- Sc4ZrN5 (Immm): ML-r2SCAN meta-GGA shear modulus 176 GPa
- gold(III) phosphate (P-1): ML-r²SCAN and r²SCAN+rVV10 clamped-ion dielectric permittivity ε(∞) 3.87
- TeF8 (R-3): ML-r2SCAN meta-GGA high-frequency dielectric constant ε∞ (r2SCAN) 2.04
- amorphous Sn57In21Si15Ca7 oxide: ML-r²SCAN+rVV10 (remark: a learned potential made the glass) energy of formation from the elements -2.01 eV/atom
- NiMnLa2O6 (P-1): ML-r²SCAN+U (remark: without LO-TO splitting) maximum zone-center phonon frequency (no LO-TO splitting) 673 cm^-1
- vanadium(II) sulfide (P63/mmc): ML-r2SCAN meta-GGA bulk resistivity at room temperature 46.0 micro-ohm cm
- GaAlSrO4 (Cmc21), (221) facet: ML-r2SCAN meta-GGA γ_surf 1.22 J m⁻²
- ZnBeO2 (Cmcm): ML-r2SCAN meta-GGA (remark: without LO-TO splitting) maximum zone-center phonon frequency (no LO-TO splitting) 821 cm^-1